These calculated values have been blurred a little, so none is exact

Task: estimate the approximate HSE06 result for the N_O–V_O center in ferroelectric orthorhombic hafnium(IV) oxide (remark: a level of N_O–v_O may be missing).
Answer: pair binding energy (Fermi level in the middle of the gap, positive if bound) 0.55 eV